A fitted model's guesses for possibly hypothetical materials.

compound; functional; remark; work of separation per unit area [J m⁻²]
F-43m BAs(110) on I-42d CuInSe2(101); ML-r2SCAN+rVV10; this method failed a lab check; 0.8
SrSn(010) (Cmcm)/Ta4N5(001) (I4/m) interface; ML-r2SCAN+rVV10; this method failed a lab check; 1.0